# Neural-network predictions for real and hypothetical materials

Sr2Sc6Sn14IrPt (Cmmm) | ML-r²SCAN | elastic constant C66: 35.2 GPa
GaZn3Al2Sr2 (Cm, no. 8) | ML-r²SCAN | elastic constant C66: 34.3 GPa
Zr2Co2Si3BRu2 (I4/mmm) | ML-r²SCAN | product of resistivity and electron mean free path along the most favourable axis: 12.5 ×10⁻¹⁶ Ω m²
HfBi2CaS6 (R3, no. 146) | ML-r²SCAN | vibrational Helmholtz energy A_vib at 298 K: -27 meV per atom
Zn4Mg3Sc (I4/mmm, no. 139) | ML-r²SCAN | lateral contraction ratio ν: 0.267
Ca4LaSi2 (Cmmm, no. 65) | ML-r²SCAN | atomic volume: 31.2 Å³ per atom
InNdBa2Si2O12 (P2_1, no. 4) | ML-r2SCAN shifted to the HSE06 gap | Vd: 54.7
Yb2Si6IrPt (I4mm, no. 107) | ML-r²SCAN | magnitude of the spin polarisation P at the Fermi energy: 3.2 %
Sn2Be2As3P (C2, no. 5), As-site vacancy | ML-r2SCAN with HSE06 band edges (remark: further charges may be stable) | (0/-1) defect level below the bottom of the conduction band: 0.52 eV
CrSn2BrO4 (P3) | ML-r2SCAN+U+rVV10 | normalized volume derivative of the magnetic moment, (V/M)(dM/dV): 0.06
Cu2InLiBr4 (I-42m, no. 121) | ML-r2SCAN+rVV10 | hole mass parallel to the c-axis: 2.49 m_e
KPO3 (R-3, no. 148) | ML-r²SCAN | vibrational Helmholtz energy A_vib at 200 K: 76.4 meV per atom
Sn38GdCsSe8S32 (P1, no. 1) | ML-r²SCAN | min(E_non-FM) − EFM: 1 meV per magnetic atom
CuRh3Ir2Si2 (P3m1, no. 156) | ML-r²SCAN | mean sound velocity vm: 3.08 km s⁻¹
BaMg11Mn3S3O12 (P-1) | ML-r2SCAN shifted to the HSE06 gap | birefringence at a wavelength of 589 nm: 0.034
Sr2CoYO5 (P21) | ML-r2SCAN+U shifted to the HSE06 gap | theoretical maximum power conversion efficiency of a 0.5 μm thick solar cell from direct absorption: 1.5 %